Surrogate-model predictions

When B_int [+3] in Y2O3 (bixbyite) is calculated with ML-HSE06, the activation energy for migration is 2.13 eV.

When diffusing S interstitials in charge state -2 in LaAlO3 (R-3c) (rhombohedral) is calculated with estimated r2SCAN, the diffusion barrier is 1.33 eV.